# A fitted model's guesses for possibly hypothetical materials

ML-r2SCAN+U run on SrCo2PNO8 (P-3) finished: mean electron mass = 13.3 electron masses
ML-DFT-r2SCAN run on Ba3Al(LaO3)3 (R-3) finished: mean electron mass = 1.65 electron masses
ML-r2SCAN+rVV10 run on SrMg2As2 (I4/mmm) finished: mean electron mass = 0.38 electron masses
ML-r2SCAN+rVV10 run on KTlIn2Se4XeBr2 (Cm) finished: mean electron mass = 0.54 electron masses
ML-r2SCAN+rVV10 run on RaGaAlSe4 (P4/nbm) finished: mean electron mass = 0.34 electron masses
ML-DFT-r2SCAN run on Ca5GeP2 (P21/c) finished: mean electron mass = 0.63 electron masses
ML-r2SCAN+rVV10 run on C10H8BrTiN3O2 (P-1) finished: mean electron mass = 8.0 electron masses
ML-r2SCAN+rVV10 run on C16H11Cl3O5 (P-1) finished: mean electron mass = 8.0 electron masses
ML-DFT-r2SCAN run on SrNb3F9 (P4_1) finished: mean electron mass = 19.3 electron masses
ML-r2SCAN+U run on MnCrTeO6 (P2_12_12) finished: mean electron mass = 2.14 electron masses
ML-DFT-r2SCAN run on Ba3HgF8 (I4/mmm) finished: mean electron mass = 0.80 electron masses
ML-r2SCAN+rVV10 run on BiIn2Te4 (P4/nnc) finished: mean electron mass = 0.44 electron masses
ML-DFT-r2SCAN run on Na2LaScO4 (P2/m) finished: mean electron mass = 1.02 electron masses
ML-r2SCAN+rVV10 run on rubidium magnesium chloride (Fddd) finished: mean electron mass = 0.40 electron masses
ML-DFT-r2SCAN run on Sr3MoN4 (C2/c) finished: mean electron mass = 1.17 electron masses
ML-r2SCAN+rVV10 run on Sr8SnSb4 (Fd-3m) finished: mean electron mass = 0.47 electron masses
ML-DFT-r2SCAN run on BaH2As2O6·2H2O (C222_1) finished: mean electron mass = 0.77 electron masses
ML-r2SCAN+rVV10 run on Li4P2Se6 (C2/m) finished: mean electron mass = 0.50 electron masses
ML-DFT-r2SCAN run on Si19Te8 (R3c) finished: mean electron mass = 0.51 electron masses
ML-DFT-r2SCAN run on CsSrSbO3 (P213) finished: mean electron mass = 2.31 electron masses
ML-r2SCAN+rVV10 run on Ga10H16BrCuN4S2 (C2/c) finished: mean electron mass = 0.49 electron masses
ML-r2SCAN+rVV10 run on Rb2MgCdF6 (R-3m) finished: mean electron mass = 0.58 electron masses
ML-DFT-r2SCAN run on Cs2SnGeS4 (P1) finished: mean electron mass = 1.30 electron masses
ML-DFT-r2SCAN run on Cu(NH3)2(C2N3)2 (P2_1/c) finished: mean electron mass = 20.6 electron masses
ML-DFT-r2SCAN run on La2LuAlS6 (P2_1/c) finished: mean electron mass = 1.07 electron masses
ML-DFT-r2SCAN run on La4VOSe6 (P6_3mc) finished: mean electron mass = 4.6 electron masses
ML-r2SCAN+rVV10 run on CsRbH2Cl4 (I422) finished: mean electron mass = 0.43 electron masses
ML-DFT-r2SCAN run on Mg5V3O13 (P6_3/m) finished: mean electron mass = 17.5 electron masses
ML-DFT-r2SCAN run on Ca5In10Si3Sn2O30 (P-1) finished: mean electron mass = 0.37 electron masses
ML-DFT-r2SCAN run on Mg2Sc3Ga4SbO15 (Cmm2) finished: mean electron mass = 0.43 electron masses
ML-DFT-r2SCAN run on KNa2SbF6 (R3) finished: mean electron mass = 2.03 electron masses
ML-DFT-r2SCAN run on terbium oxysulfide (P-3m1) finished: mean electron mass = 0.66 electron masses